Rough figures, taken from calculations and perturbed at random

* sinoite (Si2N2O), nearest-neighbour pair of the C-on-N substitution and B substituting for Si: approximate HSE06 (remark: B_Si–C_N(+2) has rearranged away from the named sites; the host may rearrange around B_Si–C_N(+2); B_Si–C_N can rearrange into a lower defect) reaction energy gain for B_Si(+1) + C_N(+1) → B_Si–C_N(+2) 2.32 eV
* wurtzite BeO, Li_Be-Li_Be pair: approximate HSE06 E_B (neutral) 0.55 eV
* monoclinic ZrO2 (P21/c), complex of a single Sr atom replacing Zr and an extra F atom between lattice sites at nearest-neighbour separation: approximate HSE06 (remark: Sr_Zr–F_i(0) can rearrange into a lower defect; the host may rearrange around Sr_Zr–F_i(0); Sr_Zr–F_i can rearrange into a lower defect; the host may rearrange around Sr_Zr(0); the host may rearrange around F_i(0); F_i can rearrange into a lower defect) neutral complex dissociation energy 1.79 eV
* monoclinic HfO2, single Zr atom replacing Hf paired with a single Li interstitial at nearest-neighbour distance: approximate HSE06 (remark: some electrons of Zr_Hf–Li_i(-1) may be the host's own; some electrons of Li_i(-1) may be the host's own) reaction energy gain for Zr_Hf(0) + Li_i(-1) → Zr_Hf–Li_i(-1) 0.35 eV
* wurtzite AlN, nearest-neighbour configuration of Hf occupying one Al site and Mg occupying one Al site: approximate HSE06 binding energy for E_F pinned at mid-gap 0.85 eV
* β-Ga2O3 (C2/m), complex of an interstitial H atom and a vacant Ga site at nearest-neighbour separation: approximate HSE06 (remark: v_Ga–H_i can rearrange into a lower defect; v_Ga can rearrange into a lower defect) binding energy in the neutral charge state 4.22 eV
* h-BN (P63/mmc), single C atom replacing B paired with the N_B substitutional defect at nearest-neighbour distance: approximate HSE06 complex binding energy with E_F at mid-gap -0.38 eV
* 4H-SiC, complex of a F_i interstitial and an O_i interstitial: approximate HSE06 binding energy (positive if they attract) (F_i(-1) + O_i(0) → F_i–O_i(-1)) 0.94 eV
* alpha-Al2O3 (R-3c), C in place of one O atom next to F replacing an O atom: approximate HSE06 (remark: C_O–F_O(+4) may not be converged) stabilization energy of the pair in C_O(+3) + F_O(+1) → C_O–F_O(+4) -1.22 eV
* rhombohedral LaAlO3, Mg on Al's site next to a vacancy of La: approximate HSE06 (remark: the host may rearrange around Mg_Al–v_La(0)) binding energy, neutral complex from neutral partners 1.67 eV
* zinc-blende ZnSe (F-43m), H atom at an interstitial site beside a V_Se vacancy: approximate HSE06 energy lowering upon pairing, v_Se(0) + H_i(+1) → v_Se–H_i(+1) 2.19 eV
* zinc-blende GaAs (F-43m), nearest-neighbour configuration of the Ga-on-As substitution and the Ga_As substitutional defect: approximate HSE06 neutral-state association energy 0.56 eV
* HfZrO4 (Pc), first-neighbour pair formed by the F_O substitutional defect and an empty Zr lattice site, an ordered alloy: approximate HSE06 (remark: F_O–v_Zr can rearrange into a lower defect; v_Zr can rearrange into a lower defect) binding energy with the Fermi level at mid-gap 1.52 eV
* wurtzite GaN, substitutional Zn on the Ga site as a nearest neighbour of the Al-on-Ga substitution: approximate HSE06 equilibrium binding energy at mid-gap -0.1 eV
* tetragonal SnO, Y substituting for Sn in the first coordination shell of K on the Sn sublattice: approximate HSE06 Fermi-level-dependent binding energy at the valence band's top 0.53 eV
* silicon, extra Fe atom between lattice sites and one Ge atom in place of a host Si atom side by side: approximate HSE06 binding energy (positive if they attract) (Fermi level at the conduction band's bottom) -0.31 eV
* bixbyite Y2O3, Ge on Y's site next to Zr on Y's site: approximate HSE06 binding energy (positive if they attract) (Ge_Y(+1) + Zr_Y(+1) → Ge_Y–Zr_Y(+2)) -0.22 eV
* 2H-WSe2 (P63/mmc), Ta on W's site next to a vacancy of Se: approximate HSE06 pair binding energy at total charge -1 -0.17 eV
* wurtzite ZnO, Ga_Zn-In_Zn complex: approximate HSE06 binding energy in the neutral charge state -0.49 eV
* bixbyite In2O3, N_O-F_i complex: approximate HSE06 (remark: N_O–F_i(+4) can rearrange into a lower defect; N_O–F_i(+4) may not be converged; N_O–F_i can rearrange into a lower defect; F_i can rearrange into a lower defect) complex binding energy for total charge +4 1.05 eV
* zinc-blende SiGe (F-43m), Si vacancy paired with an extra, interstitial H atom, an ordered alloy: approximate HSE06 binding energy (positive if they attract) (v_Si(0) + H_i(-1) → v_Si–H_i(-1)) 2.21 eV
* cubic CaF2, one F atom in an interstitial position as a nearest neighbour of the Na-on-Ca substitution: approximate HSE06 binding energy (positive if they attract) (Na_Ca(-1) + F_i(0) → Na_Ca–F_i(-1)) 0.79 eV